Machine-learning estimates, not calculations

Compound & Theory & Remark & Work of separation [J/m²] \\
\hline
P-6m2 WN(10-10) on P4mm BaTiO3(100) & surrogate r²SCAN+rVV10 & this method failed a lab check: work of separation & 1.51 \\
Pnma PtSi(101) on a Pnma Cr3C(010) substrate & surrogate r²SCAN+rVV10 & - & 4.83 \\
R-3m Y2C(0001) on an Im-3m Na(110) substrate & surrogate r²SCAN+rVV10 & - & 0.96 \\
Fe(110) coating on Ca-terminated orthorhombic perovskite-structured CaSnO3(010) & surrogate r²SCAN+rVV10 & this method failed a lab check: a work of adhesion's change between two substrates & 1.18 \\